ML estimates:

Task: estimate the ML-r²SCAN+rVV10 shifted to the HSE06 gap result for Cs3TaCl7 in P4/mbm.
Answer: refractive index at long wavelengths 1.76

Task: estimate the ML-r²SCAN result for ScMnCu4Ir2 in P4/mmm.
Answer: spin polarisation of current 9 %